Estimated by a model fitted to DFT

## monoclinic HfO2 (P21/c), Y occupying one Hf site directly beside Be occupying one Hf site
surrogate HSE06 results
binding energy (positive if they attract) (between neutral defects): 1.48 eV